Predictions of a model fitted to DFT (not first-principles results):

ML-r²SCAN run on Fe3Ir7(201) surface (space group C2/m) finished: E_surf = 2.7 J/m2
ML-HSE06 run on RbH2I3O9 (space group P1), Cl on O's site (remark: further charges may be stable) finished: acceptor ionization energy (0/-) = 2.7 eV
ML-r²SCAN run on Hf2AlCu2Sn3O12 (space group Cm) finished: formation energy per atom = -2.3 eV per atom
ML-HSE06 run on C2H8NBr (space group P21/m) finished: estimated band gap = 6.4 eV
ML-HSE06+SOC run on interface of SiGe (Ge fraction 0.6875) with SiGe (Ge fraction 0.84375), coherently strained to (110)-oriented Ge (remark: this method failed a lab check) finished: VBO (Si0.3125Ge0.6875 − Si0.15625Ge0.84375) = -0.1 eV
ML-r2SCAN+rVV10 run on Sr4AgGa (space group P4/mmm) finished: B_0 = 22 GPa
ML-r²SCAN run on SrMgGe (space group P4/nmm), neutral vacant magnesium site, Mg-rich regime finished: ΔE_f = 1.8 eV
ML-HSE06 run on Ca3SSe2(11-20) surface (space group P3m1), from the bulk band edges finished: IP = 5.4 eV
ML-r2SCAN+rVV10 run on Ba7CaSn4Rh8 (space group P-3m1) finished: B_0 = 40 GPa
ML-r2SCAN+rVV10 run on O4H11GaSiIN2 (space group P-1) finished: hole mass = 8 m₀
ML-HSE06 run on Th2ScTa2AlO12 (space group P312) finished: estimated band gap = 5.8 eV
ML-r²SCAN run on HfSi on HfSiO4, interfacial oxygen 7 nm⁻² (remark: a learned potential made the glass) finished: unrelaxed interfacial separation energy per unit area = 2.0 J/m2
ML-r²SCAN run on Y10Pt5Sn (space group P4/nbm) finished: plasma energy = 1.7 eV
ML-r2SCAN+rVV10 with HSE06 band edges run on Gd2Sn2O7 (110) [Fd-3m]/HfS3 (001) [P21/m] heterostructure, fit 2 (remark: 4f levels left out) finished: VBO (Gd2Sn2O7 − HfS3) = -0.2 eV
ML-r²SCAN run on Sm2(SiN2)3 (space group C2/m), at T = 300 K finished: isotopically pure lattice thermal conductivity = 7 W/(m·K)
ML-HSE06 run on Cs3LiAg2Bi2 (space group C2/m) finished: formation energy per atom = -0.4 eV per atom
ML-r2SCAN+rVV10 run on Zn6Se3S2O (space group R3m) finished: hole mass = 0.7 m₀
ML-r2SCAN+rVV10 run on NiS (11-20) [R3m]/Th3P4 (110) [I-43d] interface (remark: this method failed a lab check) finished: ideal work of separation (W_sep) = 1.9 J/m2
ML-r²SCAN run on Ca3ZnO4 (space group P-43m) finished: static dielectric constant = 8
ML-r2SCAN+rVV10 with HSE06 band edges run on R-3m TlBiTe2(10-14) on P42/mnm NiF2(100) finished: VBO (TlBiTe2 − NiF2) = 3.5 eV
ML-HSE06 run on Hg2BeSe3 (space group Cmc21), interstitial beryllium (remark: further charges may be stable) finished: acceptor ionization energy (0/-) = 1.5 eV
ML-r2SCAN+rVV10 with HSE06 band edges run on Nd2S3 (101) [Pnma]/CuSbS2 (001) [Pnma] heterostructure (remark: 4f levels left out) finished: VBO (Nd2S3 − CuSbS2) = -0.1 eV
ML-r2SCAN+rVV10 run on Y4Sc4Se3S3 (space group R3m) finished: estimated band gap = 0.0 eV
an ML model of a dielectric-dependent hybrid+SOC run on interface of KTa0.5Nb0.5O3 with CuSnO3, coherently strained to (001)-oriented SrTiO3 (remark: this method failed a lab check) finished: VBO (KTa0.5Nb0.5O3 − CuSnO3) = 0.0 eV
ML-r2SCAN+rVV10 run on KTlPuCl6(11-20) surface (space group P-31c), from the bulk band edges finished: IP = 6.8 eV
ML-HSE06+SOC run on interface of AlAs with Zn0.4375Cd0.1875Mg0.375S0.625Se0.375, coherently strained to (001)-oriented GaAs (remark: this method failed a lab check) finished: CBO (Zn0.4375Cd0.1875Mg0.375S0.625Se0.375 − AlAs) = -0.2 eV
ML-r²SCAN run on Ca2BiN (space group Cmcm), neutral vacant nitrogen site, N-rich regime finished: ΔE_f = 1.3 eV
ML-r²SCAN run on SrCaTeSeO8 (space group P-1) finished: electron band mass = 0.7 m₀
ML-r²SCAN run on CsCuSe2 (space group Pmmm), (021) surface finished: electron work function = 4.0 eV
ML-r2SCAN+U run on CaBa14VO16 (space group P4/mmm) finished: B_0 = 78 GPa
ML-r2SCAN+U and HSE06 run on Ca5O8 (space group R-3m) finished: electronic dielectric constant = 3.1
ML-r2SCAN+rVV10 run on amorphous Ni69Al25Pd6 oxynitride with 25% N (remark: a learned potential made the glass) finished: mass per unit volume = 5.0 g/cm3